Estimated by a model fitted to DFT

1. Pa-3 PtP2(110)/Pm-3m KTaO3(110) stack: ML-predicted r2SCAN+rVV10 W_sep 1.38 J/m^2